Machine-learning estimates, not calculations

trigonal CaMg2Sb2(0001)/cubic HfO2(111) junction / estimated r²SCAN+rVV10 / work of separation: 0.76 J/m²
monoclinic TaS3(10-2)/trigonal ZrTe2(0001) junction / estimated r²SCAN+rVV10 / work of separation: 0.17 J/m²
P63/mmc Be(10-10) on I4/mcm Nb5Ge3(110) / estimated r²SCAN+rVV10 / work of separation: 4.05 J/m²
orthorhombic Fe3Al2Si4(010)/monoclinic Cu2SiS3(010) junction / estimated r²SCAN+rVV10 (remark: this method failed a lab check: work of separation) / work of separation: 1.88 J/m²
orthorhombic YGe(111)/orthorhombic Sb2S3(100) junction / estimated r²SCAN+rVV10 (remark: this method failed a lab check: work of separation) / work of separation: 0.97 J/m²
Fm-3m Ir(110) on Pnma PtSi(101) / estimated r²SCAN+rVV10 / work of separation: 4.03 J/m²
tetragonal NiF2(100)/cubic MgSe2(100) junction / estimated r²SCAN+rVV10 / work of separation: 0.8 J/m²
tetragonal Sn(110)/tetragonal Ta3B2(110) junction / estimated r²SCAN+rVV10 / work of separation: 3.14 J/m²
orthorhombic Al2TiO5(010)/cubic K2SnCl6(110) junction / estimated r²SCAN+rVV10 / work of separation: 0.57 J/m²
body-centered cubic V(110)/tetragonal CrO2(100) junction / estimated r²SCAN+rVV10 / work of separation: 4.85 J/m²
hexagonal SrIn2P2(0001)/rhombohedral GeSb2Te4(0001) junction / estimated r²SCAN+rVV10 / work of separation: 1.06 J/m²
tetragonal CuGaS2(103)/tetragonal CuBSe2(103) junction / estimated r²SCAN+rVV10 / work of separation: 1.42 J/m²
CrB-type TaB(111)/orthorhombic HfSi2(010) junction / estimated r²SCAN+rVV10 / work of separation: 4.48 J/m²
hexagonal HfB2(0001)/L12 ScRh3(111) junction / estimated r²SCAN+rVV10 / work of separation: 5.33 J/m²
cubic Nb3Ge(110)/face-centered cubic Au(111) junction / estimated r²SCAN+rVV10 / work of separation: 3.78 J/m²
Fm-3m CoSi2(110) on Pm-3m KHgF3(110) / estimated r²SCAN+rVV10 (remark: this method failed a lab check: work of separation) / work of separation: 1.89 J/m²
monoclinic NbSe3(001)/tetragonal Sr3SiO5(110) junction / estimated r²SCAN+rVV10 (remark: this method failed a lab check: work of separation) / work of separation: 0.74 J/m²
orthorhombic CoGe2(110)/fcc Cu(111) junction / estimated r²SCAN+rVV10 / work of separation: 2.76 J/m²
monoclinic TaSe3(001)/cubic Laves phase PrMg2(110) junction / estimated r²SCAN+rVV10 / work of separation: 2.08 J/m²
I4/mcm Co2B(110) on P4/mmm FePt(101) / estimated r²SCAN+rVV10 / work of separation: 3.71 J/m²
tetragonal TiAl3(101)/orthorhombic KAuO2(001) junction / estimated r²SCAN+rVV10 (remark: this method failed a lab check: work of separation) / work of separation: 0.49 J/m²
tetragonal ZrH2(112)/body-centered cubic Nb(100) junction / estimated r²SCAN+rVV10 / work of separation: 3.42 J/m²
Pb(111) on V-ended V3Si(111) (A15 structure) / estimated r²SCAN+rVV10 (remark: this method has passed no lab check, and failed one on pairs that react) / work of separation: 2.35 J/m²
rhombohedral Ti2O3(11-20)/TiO2(100) (P42/mnm) junction / estimated r²SCAN+rVV10 (remark: this method failed a lab check: work of separation) / work of separation: 3.05 J/m²
Sr(001) on BN(110) (zinc blende structure) / estimated r²SCAN+rVV10 (remark: this method failed its lab check) / work of separation: 1.23 J/m²
Fm-3m Co2MnSi(110) on Fm-3m Ca(110) / estimated r²SCAN+rVV10 / work of separation: 2.27 J/m²
monoclinic Ni3Sn4(20-1)/tetragonal Pd4Se(001) junction / estimated r²SCAN+rVV10 / work of separation: 3.27 J/m²
rhombohedral RbHoS2(10-11)/tetragonal Rb2HgO2(101) junction / estimated r²SCAN+rVV10 / work of separation: 0.66 J/m²
tetragonal CoPt(001)/hexagonal Zn(0001) junction / estimated r²SCAN+rVV10 / work of separation: 3.75 J/m²
cubic InP(110)/cubic ZnSe(110) junction / estimated r²SCAN+rVV10 / work of separation: 1.39 J/m²
hexagonal ScTe(10-10)/hexagonal NbAu2(10-10) junction / estimated r²SCAN+rVV10 / work of separation: 1.41 J/m²
cubic TlBr(110)/tetragonal BaTiO3(110) junction / estimated r²SCAN+rVV10 / work of separation: 0.86 J/m²